## orthorhombic GaK3Sb2 (#72), (010) surface plane
ML-r2SCAN+rVV10 results
valence band maximum below the vacuum level: 2.56 eV

## a-Al0.84Hf0.16O1.11N0.313
ML-r²SCAN results
remark: a learned potential made the glass
static dielectric constant: 10.9

## orthorhombic Rh5RuSb6 (#26)
ML-r²SCAN results
B_0: 151 GPa

## tetragonal O32TaTi15 (#115)
ML-r2SCAN+U results
B_0: 195 GPa

## tetragonal O6PoV2 (#115)
ML-r2SCAN+U results
remark: without LO-TO splitting
highest phonon wavenumber at q = 0 (without LO–TO splitting): 875 cm^-1

## Ba8TeSe3O12 (P21/c), (001) surface
ML-r2SCAN+rVV10 results
valence band maximum below the vacuum level: 3.24 eV

## a-HfO2 covered by crystalline NiNbN2, with 2 O/nm² at the interface
ML-r²SCAN results
remark: a learned potential made the glass; this method failed a lab check
effective work function: 4.68 eV

## KUSi2F7 (P4/mbm)
ML-r2SCAN+U results
electron effective mass m*: 4.3 m₀

## HfFe6Si4P2 (Immm)
ML-r2SCAN+rVV10, quasi-harmonic to first order results
direction-averaged linear expansion coefficient α_L(300 K) computed with the r2SCAN functional: 8.1 ×10⁻⁶ K⁻¹

## monoclinic B2Ca3S6 (#15), Mn_Ca defect
ML-r2SCAN with HSE06 band edges results
remark: further charges may be stable
(0/1-) CTL above the VBM: 2.71 eV

## amorphous Hf39Al38Si23 oxynitride with 45% N
ML-r2SCAN+rVV10 results
remark: a learned potential made the glass
E_form: -2.44 eV per atom

## tetragonal HfSSi (#129), (103) surface plane
ML-r2SCAN+rVV10 results
E_vac − E_F: 4.55 eV